Surrogate-model predictions

| Crystal | Functional | Remark | Work of separation [J/m²] |
|---|---|---|---|
| LaPt2 (110) (Fd-3m)/PtSi (101) (Pnma) junction | estimated r2SCAN+rVV10 | - | 3.11 |
| Ni2In3 (10-10) (P-3m1)/TmTl (110) (Pm-3m) junction | estimated r2SCAN+rVV10 | - | 2.2 |
| YAg (111) (Pm-3m)/LaNbO4 (010) (C2/c) junction | estimated r2SCAN+rVV10 | this method failed a lab check: work of separation | 1.33 |
| NbB (001) (Cmcm)/LaGa2 (0001) (P6/mmm) junction | estimated r2SCAN+rVV10 | - | 3.02 |
| ThTe (110) (Pm-3m)/TaIr3 (111) (Pm-3m) junction | estimated r2SCAN+rVV10 | - | 3.03 |
| P-6m2 WC(11-20) on Cmc21 Ge2ON2(110) | estimated r2SCAN+rVV10 | this method failed a lab check: work of separation | 3.41 |
| I41/amd WB(001) on Im-3m Na(100) | estimated r2SCAN+rVV10 | - | 1.38 |
| Pnma BaI2(101) on P-4m2 InGaAs2(100) [zincblende (110)] | estimated r2SCAN+rVV10 | - | 0.39 |
| LiGa (110) (Fd-3m)/SnO2 (110) (P4_2/mnm) junction | estimated r2SCAN+rVV10 | this method failed a lab check: work of separation | 1.85 |
| TaB2 (10-11) (P6/mmm)/TiRe (110) (Pm-3m) junction | estimated r2SCAN+rVV10 | - | 5.06 |
| Cr5B3 (112) (I4/mcm)/CuS (0001) (P6_3/mmc) junction | estimated r2SCAN+rVV10 | - | 3.51 |
| HfRu (100) (Pm-3m)/V3Sb (100) (Pm-3n) junction | estimated r2SCAN+rVV10 | - | 4.51 |
| ScAl3 (100) (Pm-3m)/NaCl (100) (Fm-3m) junction | estimated r2SCAN+rVV10 | this method failed a lab check: work of separation | 0.65 |
| P63/mcm Zr5Al3C(10-10) on Cmcm NiB(010) | estimated r2SCAN+rVV10 | - | 3.32 |
| ZrGe2 (010) (Cmcm)/CsICl2 (01-12) (R-3m) junction | estimated r2SCAN+rVV10 | this method failed a lab check: work of separation | 1.6 |
| FePt (001) (P4/mmm)/K2PdCl4 (100) (P4/mmm) junction | estimated r2SCAN+rVV10 | this method failed a lab check: work of separation | 0.09 |
| MgH2 (100) (P4_2/mnm)/BaMg2As2 (10-11) (P-3m1) junction | estimated r2SCAN+rVV10 | - | 0.51 |
| TbHg (100) (Pm-3m)/CoCr2O4 (100) (Fd-3m) junction | estimated r2SCAN+rVV10 | this method failed a lab check: work of separation | 4.02 |
| MnSb (10-11) (P6_3/mmc)/NbC (100) (Fm-3m) junction | estimated r2SCAN+rVV10 | - | 1.58 |
| Ta2GaC (0001) (P6_3/mmc)/AlN (0001)A (P6_3mc) junction | estimated r2SCAN+rVV10 | this method failed a lab check: work of separation | 4.48 |
| R-3m Bi(01-12) on Cmcm Hf3AlN(001) | estimated r2SCAN+rVV10 | - | 2.13 |
| Nb3B4 (001) (Immm)/Cu3Ge (100) (Pmmn) junction | estimated r2SCAN+rVV10 | - | 3.55 |
| CrI3 (0001) (R-3)/InN (10-10) (P6_3mc) junction | estimated r2SCAN+rVV10 | - | 0.42 |
| Fddd TiGe2(010) on Fd-3m LaMg2(100) | estimated r2SCAN+rVV10 | - | 2.45 |
| V3Ge (110) (Pm-3n)/SiO2 (01-11) (P3_221) junction | estimated r2SCAN+rVV10 | this method failed a lab check: work of separation | 2.77 |
| Mo (100) (Im-3m)/Ti2C (100) (Fd-3m) junction | estimated r2SCAN+rVV10 | - | 5.76 |
| YPd3 (100) (Pm-3m)/MoP (10-10) (P-6m2) junction | estimated r2SCAN+rVV10 | - | 3.26 |
| Sc2C (10-10) (P-3m1)/Ba2ZnBi2 (110) (Ibam) junction | estimated r2SCAN+rVV10 | this method failed a lab check: work of separation | 1.09 |
| Pd3S (001) (Cmcm)/NbC (100) (Fm-3m) junction | estimated r2SCAN+rVV10 | - | 2.02 |
| Pt2Si (100) (I4/mmm)/Pd7Se2 (001) (P2_1/c) junction | estimated r2SCAN+rVV10 | - | 2.78 |
| Mg (10-10) (P6_3/mmc)/CrBr3 (0001) (R-3) junction | estimated r2SCAN+rVV10 | this method failed a lab check: work of separation | 0.27 |
| Y (0001)–β-gallia-type Ga2O3 (100) interface | estimated r2SCAN+rVV10 | this method failed a lab check: a work of adhesion's change between two substrates | 2.12 |